Calculated results with some random noise added

At the approximate HSE06 level, a complex of In substituting for Hf and a Ta_Hf substitution in monoclinic HfO2 shows a binding energy (positive if they attract) (In_Hf(-1) + Ta_Hf(0) → In_Hf–Ta_Hf(-1)) of -0.12 eV.

According to approximate HSE06, the Si_C-Si_C pair in 4H-SiC has a binding energy (positive if they attract) (Fermi level at the valence band's top) of 1.1 eV.

According to approximate HSE06, Si on the Al sublattice next to substitutional O on the N site in wurtzite AlN has a binding energy (positive if they attract) (Fermi level at the conduction band's bottom) of 1.55 eV.